Machine-learning estimates, not calculations

crystal	method	remark	work of separation [J/m²]
hexagonal TiSe (10-10)/cubic TiN (100) interface	ML-r²SCAN+rVV10	-	0.7
Pa-3 ZnSe2(110) on Imma Zn2SnO4(100) [spinel (110)]	ML-r²SCAN+rVV10	-	1.2
hexagonal SrAg5 (0001)/orthorhombic InGaN2 (010) [wurtzite (10-10)] interface	ML-r²SCAN+rVV10	this method failed a lab check: work of separation	2
rhombohedral InSe (0001)/tetragonal PbClF (001) interface	ML-r²SCAN+rVV10	-	0.2
orthorhombic CuTe (001)/tetragonal Sn (110) interface	ML-r²SCAN+rVV10	-	0.6
interface between CuPd (110) and LiGaO2 (010)	ML-r²SCAN+rVV10	this method failed a lab check: a work of adhesion's change between two substrates	1.4
orthorhombic SrSn (001)/α-Ti2Se (010) interface	ML-r²SCAN+rVV10	-	1.7
cubic TmAu (110)/hexagonal GaN (11-20) interface	ML-r²SCAN+rVV10	this method failed a lab check: work of separation	2.2
B2 HoMg (100)/monoclinic TaAs2 (20-1) interface	ML-r²SCAN+rVV10	-	3.1
cubic Mo3Si (100)/orthorhombic Si2CN4 (100) interface	ML-r²SCAN+rVV10	this method failed a lab check: work of separation	2.1
ZrSi2-type HfGe2 (010)/B2 VTc (110) interface	ML-r²SCAN+rVV10	-	3.9
pyrite-type PdAs2 (111)/rhombohedral ZnGeO3 (0001) interface	ML-r²SCAN+rVV10	this method failed a lab check: work of separation	1
interface between Ag (111) and NbN (110)	ML-r²SCAN+rVV10	this method has passed no lab check, and failed one on pairs that react	2.4
cubic MgAu (110)/perovskite GdScO3 (100) interface	ML-r²SCAN+rVV10	this method failed a lab check: work of separation	1.3
tetragonal Mo5Si3 (100)/cubic BaTe (100) interface	ML-r²SCAN+rVV10	this method failed a lab check: work of separation	1.5
hexagonal TaB2 (10-11)/rhombohedral RbLuSe2 (10-14) interface	ML-r²SCAN+rVV10	this method failed a lab check: work of separation	0.8
Nb(110) on RuO2(100) (rutile structure)	ML-r²SCAN+rVV10	this method has passed no lab check, and failed one on pairs that react	4.9
cubic FeNi3 (110)/monoclinic BiSe2 (100) interface	ML-r²SCAN+rVV10	this method failed a lab check: work of separation	2.7
cubic LaSb (100)/cubic ErSb (100) interface	ML-r²SCAN+rVV10	-	0.9
pyrite-type PdSb2 (110)/A15 Nb3Au (110) interface	ML-r²SCAN+rVV10	-	3.4
Fm-3m Au(110) on R-3m KHoS2(10-11)	ML-r²SCAN+rVV10	this method failed a lab check: work of separation	0.9
tetragonal Nb5Si3 (110)/cubic HfB12 (110) interface	ML-r²SCAN+rVV10	-	4.9
cubic TiIr3 (111)/hcp Er (0001) interface	ML-r²SCAN+rVV10	-	4.4
cubic MgAu (110)/tetragonal CoPt (101) interface	ML-r²SCAN+rVV10	-	3.1
orthorhombic IrGe (011)/rhombohedral InSe (0001) interface	ML-r²SCAN+rVV10	this method failed a lab check: work of separation	0.5
L12 Ni3Si (111)/orthorhombic RuP2 (010) interface	ML-r²SCAN+rVV10	this method failed a lab check: work of separation	3.2
tetragonal FePt (101)/kagome CoSn (0001) interface	ML-r²SCAN+rVV10	-	4.3
fcc Pd (110)/trirutile MgTa2O6 (101) interface	ML-r²SCAN+rVV10	this method failed a lab check: work of separation	1
fluorite-type RaF2 (111)/trigonal SnSe2 (0001) interface	ML-r²SCAN+rVV10	-	1.1
cubic YH2 (111)/rhombohedral RbNdS2 (10-11) interface	ML-r²SCAN+rVV10	this method failed a lab check: work of separation	0.5
trigonal CaMg2N2 (10-11)/tetragonal ScVO4 (101) interface	ML-r²SCAN+rVV10	-	1.3
tetragonal K2HgO2 (001)/cubic AgBr (100) interface	ML-r²SCAN+rVV10	-	0.3